# Approximate values from a learned model for known or invented materials

We ran ML-r2SCAN meta-GGA on a (110)-oriented surface of Dy₃InSe₆ [Cmc2₁, No. 36] (from the bulk band edges) (remark: 4f levels left out) and found that its electron affinity χ is 3.9 eV.
When a (10-11)-oriented surface of KGaS₂ [R-3m, No. 166] (from the bulk band edges) is calculated with ML-HSE06 hybrid DFT, the electron affinity χ is 2.6 eV.